According to ML-r2SCAN meta-GGA, CaAu2Ge2 (I4/mmm) has a mean linear thermal expansion at 300 K of 18.9 ppm/K. According to ML-r2SCAN meta-GGA, Sm3ScO6 (R-3) has a mean linear thermal expansion at 300 K of 6.7 ppm/K. At the ML-r2SCAN meta-GGA level, RaSr3O4 (Cmmm) shows a mean linear thermal expansion at 300 K of 13.9 ppm/K. At the ML-r²SCAN, quasi-harmonic to first order level, NaBaGe (Cmcm) shows a mean linear thermal expansion at 300 K by r2SCAN of 27.2 10⁻⁶/K. At the ML-r²SCAN+rVV10, quasi-harmonic to first order level, K2AgAu (Cmcm) shows a mean linear thermal expansion at 300 K by r2SCAN of 27.7 10⁻⁶/K. According to ML-r²SCAN+rVV10, quasi-harmonic to first order, AuSb2As2 (C2/m) has a mean linear thermal expansion at 300 K by r2SCAN of 13.4 10⁻⁶/K. According to ML-r²SCAN, quasi-harmonic to first order, Ca2PtSi (Amm2) has a mean linear thermal expansion at 300 K by r2SCAN of 13.8 10⁻⁶/K. At the ML-r2SCAN meta-GGA level, Ti4MoC4 (I4/m) shows a mean linear thermal expansion at 300 K of 5.6 ppm/K. According to ML-r²SCAN, quasi-harmonic to first order, Ti2Au2C (Pmma) has a mean linear thermal expansion at 300 K by r2SCAN of 10.7 10⁻⁶/K. According to ML-r²SCAN, quasi-harmonic to first order, LiMgRhH6 (P-43m) has a mean linear thermal expansion at 300 K by r2SCAN of 25.2 10⁻⁶/K. At the ML-r2SCAN meta-GGA level, LaY2SnN (P4/mmm) shows a mean linear thermal expansion at 300 K of 10.4 ppm/K. At the ML-r²SCAN, quasi-harmonic to first order level, TlBiCr2O8 (P-3) shows a mean linear thermal expansion at 300 K by r2SCAN of 18.9 10⁻⁶/K.